Neural-network predictions for materials that may not exist (not first-principles results):

## Yb₃Cu₄Ag₂Sn₅ (space group Immm, no. 71)
ML-r2SCAN results
reflectivity at 450 nm: 51 %

## Bi₂Mo₃Cr (space group P31m, no. 157)
ML-r2SCAN results
reflectivity at 450 nm: 57 %

## Ca4Bi2C (space group I4/mmm)
ML-r2SCAN+rVV10 results
reflectivity at 450 nm: 31 %

## Ti₄GaN₃ (space group P6₃/mmc, no. 194)
ML-r2SCAN results
reflectivity at 450 nm: 57 %

## Sc₆Sn₂C (space group Fm-3m, no. 225)
ML-r2SCAN results
reflectivity at 450 nm: 43 %

## NbNi₅Zn₂ (space group I4/mmm, no. 139)
ML-r2SCAN results
reflectivity at 450 nm: 63 %

## In₄SbTe₂ (space group I4₁/amd, no. 141)
ML-r2SCAN+rVV10 results
reflectivity at 450 nm: 56 %

## MgPt₄Au₃ (space group I4/mmm, no. 139)
ML-r2SCAN results
reflectivity at 450 nm: 58 %

## Y₅Mg₂Si₄Sn₂Pt₂ (space group P-3m1, no. 164)
ML-r2SCAN results
reflectivity at 450 nm: 46 %

## ScAl5 (space group Cmmm)
ML-r2SCAN results
reflectivity at 450 nm: 71 %

## In₄Bi₅Al (space group P4/m, no. 83)
ML-r2SCAN results
reflectivity at 450 nm: 74 %

## Ti₂PdSi₂ (space group C2/m, no. 12)
ML-r2SCAN results
reflectivity at 450 nm: 47 %

## Sc₁₀Sn₃As₃ (space group P-62m, no. 189)
ML-r2SCAN results
reflectivity at 450 nm: 42 %

## Co3Zn (space group Imm2)
ML-r2SCAN results
reflectivity at 450 nm: 60 %

## BaPt₂GaSi (space group P4/nmm, no. 129)
ML-r2SCAN results
reflectivity at 450 nm: 45 %

## Sr₄In₂Zn (space group R-3m, no. 166)
ML-r2SCAN results
reflectivity at 450 nm: 52 %

## La2Co2In (space group P4/mbm)
ML-r2SCAN results
reflectivity at 450 nm: 57 %

## Ti₂Nb₃Mo₄ (space group Pmm2, no. 25)
ML-r2SCAN results
reflectivity at 450 nm: 57 %

## La₂AlSb (space group Amm2, no. 38)
ML-r2SCAN+rVV10 results
reflectivity at 450 nm: 42 %

## Ba₂ZnAu₂ (space group Immm, no. 71)
ML-r2SCAN results
reflectivity at 450 nm: 49 %

## PdGaAl (space group F-43m)
ML-r2SCAN results
reflectivity at 450 nm: 50 %

## Au4Tl2Sb (space group P-1)
ML-r2SCAN results
reflectivity at 450 nm: 64 %

## Sc2HfRh (space group Cmcm)
ML-r2SCAN results
reflectivity at 450 nm: 46 %

## Zr₈Co₂Zn (space group C2/m, no. 12)
ML-r2SCAN results
reflectivity at 450 nm: 55 %

## SrAu2In2 (space group R3)
ML-r2SCAN results
reflectivity at 450 nm: 59 %

## Sc2VPtRh3Au3 (space group P-4m2)
ML-r2SCAN results
reflectivity at 450 nm: 56 %

## HfIr₂ (space group Pnma, no. 62)
ML-r2SCAN results
reflectivity at 450 nm: 52 %

## LaAuIn (space group P-62m)
ML-r2SCAN results
reflectivity at 450 nm: 52 %

## PtAuMg (space group Imma, no. 74)
ML-r2SCAN results
reflectivity at 450 nm: 58 %

## Y₃Ti₃Zn (space group Cmcm, no. 63)
ML-r2SCAN results
reflectivity at 450 nm: 53 %

## Ba4PtP (space group P2/m)
ML-r2SCAN+rVV10 results
reflectivity at 450 nm: 26 %

## CuSnP₂ (space group Pmn2₁, no. 31)
ML-r2SCAN results
reflectivity at 450 nm: 36 %